Surrogate-model predictions for real and hypothetical materials (not calculations)

With ML-r2SCAN, we obtain for LaPd<sub>4</sub>B [No. 62] an E<sub>form</sub> of -0.7 eV per atom.

Calculations on the Rh3NdGe2(1 2 1) surface [Imma] with ML-r2SCAN yield a workfunction of 4.3 eV.